Estimated by a model fitted to DFT

At the estimated DFT (r2SCAN) level, diffusion of interstitial H in rutile germanium(IV) oxide in P4₂/mnm (1- charge state) shows a migration barrier of 0.79 eV. At the surrogate hybrid DFT (HSE06) level, diffusion of interstitial Pt in rhombohedral yttrium oxide fluoride in R-3m (neutral charge state) shows a migration barrier of 1.48 eV.